| Formula | Functional | Remark | n-type SBH [eV] |
|---|---|---|---|
| cubic Ir(111) on top of orthorhombic Ag₂BaSnS₄(010) | ML-r2SCAN+rVV10 with HSE06 band edges | this method failed a lab check | 1.2 |
| cubic PrMg(111) on top of SiC(110) (F4̄3m) | ML-r2SCAN+rVV10 with HSE06 band edges | this method failed a lab check; 4f levels left out | 0.6 |
| Pm-3m LuMg(100) on I4/mmm Ba2ZrS4(001) | ML-r2SCAN+rVV10 with HSE06 band edges | this method failed a lab check | -1.0 |
| tetragonal HfH₂(101) on top of InSe(0001) (P6₃/mmc) | ML-r2SCAN+rVV10 with HSE06 band edges | this method failed a lab check | 0.1 |
| R-3m PtCoO2(0001) on Ia-3 Y2O3(110) | ML-r2SCAN+rVV10 with HSE06 band edges | this method failed a lab check | 2.3 |
| hexagonal YbSi₂(112̄0) on top of orthorhombic Cu₃AsS₄(010) | ML-r2SCAN+rVV10 with HSE06 band edges | this method failed a lab check | 0.4 |
| cubic HfC(100) on top of cubic ZnS(111)A | ML-r2SCAN+rVV10 with HSE06 band edges | this method failed a lab check | 2.0 |
| Pm-3m NiAl(110) on Pnma LaYO3(100) | ML-r2SCAN+rVV10 with HSE06 band edges | this method failed a lab check | 2.7 |
| P63/mmc Ti(10-10) on R-3m NaTmS2(0001) | ML-r2SCAN+rVV10 with HSE06 band edges | this method failed a lab check; 4f levels left out | 0.4 |
| tetragonal Nb₅Te₄(100) on top of cubic CdF₂(110) | ML-r2SCAN+rVV10 with HSE06 band edges | this method failed a lab check | 0.3 |
| Cmcm ZrSi2(001) on P-3m1 SrMg2As2(0001), fit 2 | ML-r2SCAN+rVV10 with HSE06 band edges | this method failed a lab check | 1.1 |
| tetragonal Mo₂N(001) on top of cubic Mg₂Si(111) | ML-r2SCAN+rVV10 with HSE06 band edges | this method failed a lab check | -0.1 |
| Pnnm PtGe2(010) on Pnma Ca3SiO(001) | ML-r2SCAN+rVV10 with HSE06 band edges | this method failed a lab check | 0.7 |
| I41md TaP(001) on R-3 CaSnO3(0001) | ML-r2SCAN+rVV10 with HSE06 band edges | this method failed a lab check | -0.2 |
| rhombohedral NiS(112̄0) on top of tetragonal HfSiO₄(101) | ML-r2SCAN+rVV10 with HSE06 band edges | this method failed a lab check | 5.1 |
| orthorhombic Pt₂Ge₃(100) on top of monoclinic NdNbO₄(110) | ML-r2SCAN+rVV10 with HSE06 band edges | this method failed a lab check; 4f levels left out | 2.0 |
| cubic Au(100) on top of orthorhombic BeSiN₂(100) | ML-r2SCAN+rVV10 with HSE06 band edges | this method failed a lab check | 4.1 |
| I-4 Ni3P(100) on Fm-3m RbI(100) | ML-r2SCAN+rVV10 with HSE06 band edges | this method failed a lab check | 1.7 |
| C2/m NbSb2(20-1) on P42/mnm ZnF2(101) | ML-r2SCAN+rVV10 with HSE06 band edges | this method failed a lab check | 1.6 |
| Cmcm SrSn(010) on P-421m AgYTe2(101) | ML-r2SCAN+rVV10 with HSE06 band edges | this method failed a lab check | 0.2 |
| hexagonal WN(101̄0) on top of hexagonal WSe₂(0001) | ML-r2SCAN+rVV10 with HSE06 band edges | this method failed a lab check | 1.1 |
| cubic Au(111) on top of cubic KCl(100), lattice match 2 | ML-r2SCAN+rVV10 with HSE06 band edges | this method failed a lab check | 3.7 |
| P63/mmc NiSb(0001) on R-3m YOF(0001) | ML-r2SCAN+rVV10 with HSE06 band edges | this method failed a lab check | 2.6 |
| cubic ScPt(110) on top of monoclinic HfZrO₄(102) [ferroelectric hafnia (210)] | ML-r2SCAN+rVV10 with HSE06 band edges | this method failed a lab check | 1.4 |